# Estimates from a network trained on simulations

At the ML-r²SCAN level, Cs₃BiP₆Se₁₂ (space group P3̄, trigonal) shows a r2SCAN-calculated ε_inf of 5.83.
At the ML-r²SCAN level, V(SbO3)(O2) (space group Cc) shows a r2SCAN-calculated ε_inf of 4.23.
According to ML-r²SCAN, Y₄TiO₈ (space group C2/m, monoclinic) has a r2SCAN-calculated ε_inf of 4.11.
At the ML-HSE06 level, Y₂Cr₃S₁₂ (space group P1̄, triclinic) shows a high-frequency dielectric constant ε_∞ of 8.1.
At the ML-HSE06 level, FeNi₆Bi₃Sb₄AsO₂₄ (space group P1, triclinic) shows a high-frequency dielectric constant ε_∞ of 5.03.
According to ML-HSE06, SrNiPd3O8 (space group R-3m) has a high-frequency dielectric constant ε_∞ of 5.15.
According to ML-r2SCANh, SbSnO₄ (space group P1̄, triclinic) has a high-frequency dielectric constant ε_∞ of 4.71.
According to ML-r2SCAN+U and HSE06, SrMn2O3 (space group P2/c) has a high-frequency dielectric constant ε_∞ of 3.99.